Machine-learning estimates for materials that may not exist (not calculations):

1. Zn4TeSe3 (R3m): ML-r2SCAN largest longitudinal e 0.06 C/m²
2. La$_{5}$AgNi$_{4}$ (P4/mmm): ML-r2SCAN elastic constant (C33) 84 GPa
3. La$_{2}$MnSi$_{2}$ (C2/m): ML-r2SCAN log moment slope with log volume 0.51
4. RbAl(NH2)4 (P4/n): ML-r2SCAN+rVV10 shifted to the HSE06 gap efficiency of an ideal solar cell 0.5 μm thick by direct absorption 0.0 %
5. In$_{5}$Mn$_{4}$Ir (P4/mmm): ML-r2SCAN interband ε2 (1 eV) 36.5
6. SrZnO$_{2}$ (Pnma): ML-r2SCAN shifted to the HSE06 gap refractive index at 589 nm 1.93
7. Sr$_{23}$H$_{36}$O$_{8}$ (P1): ML-r2SCAN+rVV10 mean sound speed 3.18 km/s
8. Ni5AgSb (P4/mmm): ML-r2SCAN interband ε2 (0.5 eV) 91